Machine-learning estimates, not calculations

| crystal | symmetry | case | method | binding energy with pair and constituents neutral [eV] |
|---|---|---|---|---|
| monoclinic HfO2 | P21/c | Li at a Hf site beside Ba at a Hf site | ML-estimated HSE06 | 2.28 |